Estimated by a model fitted to DFT

## monoclinic hafnium(IV) oxide, silicon–lithium complex ($\mathrm{Si_{O}}$–$\mathrm{Li_{i}}$)
estimated HSE06 results
binding energy (positive if they attract) (Si_O(-1) + Li_i(+1) → Si_O–Li_i(0)): 0.64 eV

## 3C-carborundum (space group F-43m), magnesium–phosphorus complex ($\mathrm{Mg_{Si}}$–$\mathrm{P_{C}}$)
ML-HSE06 results
remark: shallow levels aren't counted
transition level above valence band (0/-1): 0.74 eV

## alpha-aluminum(III) oxide (space group R-3c), beryllium–carbon complex ($\mathrm{Be_{Al}}$–$\mathrm{C_{Al}}$)
ML-predicted HSE06 results
binding energy (positive if they attract) (Be_Al(+1) + C_Al(+2) → Be_Al–C_Al(+3)): 0.58 eV